HfNi₂Ga/AlN (101̄0) interface; ML-DFT-r2SCAN; interface energy: 1.7 J/m²
YSb/ZnO (0001̄) interface; ML-DFT-r2SCAN; interface energy: -2.5 J/m²
Sc₃Si₅/AlSb (110) interface; ML-DFT-r2SCAN; interface energy: 0.5 J/m²
V₃Sb/diamond (100) interface; ML-DFT-r2SCAN; interface energy: 3.7 J/m²
LaSi/β-Ga₂O₃ (2̄01) interface; ML-DFT-r2SCAN; interface energy: -4.3 J/m²
Pd₃B/CdTe (001) interface; ML-DFT-r2SCAN; interface energy: 0.6 J/m²
Ta₂Si/ZnO (101̄0) interface; ML-DFT-r2SCAN; interface energy: 0.5 J/m²
Ti₂N/3C-SiC (100) interface; ML-DFT-r2SCAN; interface energy: 1.7 J/m²
Rh₂P/CdSe (0001) interface; ML-DFT-r2SCAN; interface energy: 1.1 J/m²
BePd/3C-SiC (100) interface; ML-DFT-r2SCAN; interface energy: 1.4 J/m²
ScSb on 6H-SiC(000-1); ML-DFT-r2SCAN; interface energy: 1.7 J/m²
Ti₅Si₃/InGaP₂ (001) interface; ML-DFT-r2SCAN; interface energy: 0.0 J/m²
ScCu/ZnTe (001) interface; ML-DFT-r2SCAN; interface energy: -0.4 J/m²
LuSi on GaN(0001); ML-DFT-r2SCAN; interface energy: 0.1 J/m²
HfOs on AlAs(001); ML-DFT-r2SCAN; interface energy: 1.3 J/m²
MoAl₅/In₂AsP (001) interface; ML-DFT-r2SCAN; interface energy: 0.9 J/m²